nickel gold aluminum oxide (NiAu2AlO6) (C2/c)
functional: ML-r²SCAN+U
density of states effective mass of holes: 5.3 m_e